Surrogate-model predictions

Within ML-predicted r2SCAN+rVV10, an In(110) [I4/mmm]/Zr$_{5}$Si$_{3}$(10$\bar{1}$0) [P6$_{3}$/mcm] stack is found to have a separation work of 2.7 J/m².
Within ML-predicted r2SCAN+rVV10, a ZrSi(001) [Cmcm]/C(100) [Fd$\bar{3}$m] stack (remark: this method failed a lab check: work of separation) is found to have a separation work of 5.3 J/m².
a Ti$_{3}$Al(0001) [P6$_{3}$/mmc]/Na$_{2}$O(111) [Fm$\bar{3}$m] stack was studied in ML-predicted r2SCAN+rVV10 (remark: this method failed a lab check: work of separation), where its separation work equals 0.6 J/m².
Within ML-predicted r2SCAN+rVV10, a PdGa(100) [P2$_{1}$3]/Pd$_{3}$Sn(100) [Pm$\bar{3}$m] stack is found to have a separation work of 3.2 J/m².
TiAl(101) on MoC(10−11) (tungsten carbide structure) was studied in ML-predicted r2SCAN+rVV10 (remark: this method has passed no lab check, and failed one on pairs that react), where its ideal work of separation (W$_{sep}$) equals 3.8 J/m².
Within ML-predicted r2SCAN+rVV10, a CuS$_{2}$(110) [Pa$\bar{3}$]/CaZrO$_{3}$(100) [Pnma] stack (remark: this method failed a lab check: work of separation) is found to have a separation work of 1.1 J/m².
Within ML-predicted r2SCAN+rVV10, a HoRh(100) [Pm$\bar{3}$m]/Mo$_{2}$N(001) [I4$_{1}$/amd] stack is found to have a separation work of 3.6 J/m².
Na(110) deposited on B-ended ReB$_{2}$(0001) (rhenium diboride type) was studied in ML-predicted r2SCAN+rVV10 (remark: this method has passed no lab check, and failed one on pairs that react), where its ideal work of separation (W$_{sep}$) equals 1.5 J/m².
a Ba$_{2}$Nb$_{5}$O$_{9}$(001) [P4/mmm]/WB$_{2}$(10$\bar{1}$2) [P6$_{3}$/mmc] stack was studied in ML-predicted r2SCAN+rVV10, where its separation work equals 2.2 J/m².
Within ML-predicted r2SCAN+rVV10, an Ag$_{3}$Sn(100) [Pmmn]/MoSe$_{2}$(0001) [P6$_{3}$/mmc] stack (remark: this method failed a lab check: work of separation) is found to have a separation work of 0.5 J/m².
Within ML-predicted r2SCAN+rVV10, I-42m Cu2ZnGeS4(001) on Pna21 ZnSiN2(010) is found to have a separation work of 1.4 J/m².
Within ML-predicted r2SCAN+rVV10, a Cu$_{3}$Al(100) [Pmmn]/Cu(100) [Fm$\bar{3}$m] stack is found to have a separation work of 3.2 J/m².